Estimated by a model fitted to DFT

Ta2Se(001)/NbB2(10-11) / ML-r2SCAN+rVV10 / interfacial work of separation: 0.63 J/m²
CdP2(100)/rhombohedral Ga2O3(01-12) / ML-r2SCAN+rVV10 / interfacial work of separation: 1.06 J/m²